Estimates for ideal, clean interfaces

compound	method	work of separation [J/m^2]
orthorhombic AlInN$_{2}$ (100) [wurtzite (11-20)]/hexagonal CuScO$_{2}$ (11$\bar{2}$2) junction	estimated r²SCAN+rVV10	2.79
cubic GaN (110)/orthorhombic MgB$_{4}$ (101) junction	estimated r²SCAN+rVV10	2.59
sillenite Bi$_{12}$GeO$_{20}$ (110)/tetragonal ZrO$_{2}$ (100) junction	estimated r²SCAN+rVV10	1.38
tetragonal TiAl$_{3}$ (001)/fcc Pd (110) junction	estimated r²SCAN+rVV10	5.17